1. Ba3Rb2Se4 in Ibam: ML-HSE below-bandgap Fresnel reflectance 0.111
2. Fe4Ga4La4PdSn in Fmmm: ML-r²SCAN electronic DOS g(EF) 0.522 per eV per atom